# A fitted model's guesses for materials that may not exist (not calculations)

ML-r2SCAN+U+rVV10 shifted to the HSE06 gap run on C10H22CdN4O16As4 in P3 finished: photon energy at which the direct absorption coefficient reaches 1 μm⁻¹ = 5.78 eV
ML-r2SCAN shifted to the HSE06 gap run on ordered BaIn1.5Ga0.5Se4 in P21/c, monoclinic finished: photon energy at which the direct absorption coefficient reaches 1 μm⁻¹ = 2.60 eV